Estimates, from a fitted model

Each compound, then its ML-estimated elastic constant C11 [GPa]
Cr2ZnMn [No. 225] 140
Hg2HfN2F2 160
NbMn4O8 220
OsEu3Se2S3 120
CaF3Li 130
Mn0.1Sc0.9 100
Sn0.9Ge0.1 [No. 194] 74
ScAsO3 180